Values estimated by a neural network for materials that may not exist (not calculations).

At the ML-r2SCAN with HSE06's shift level, amorphous Zr69Ta23Si8 oxide (remark: a learned potential made the glass; this method failed a lab check) shows an estimated Tauc gap of 4.95 eV.

At the ML-r²SCAN level, In4PtMg (I4/mcm) shows a plasma frequency of 4.95 eV.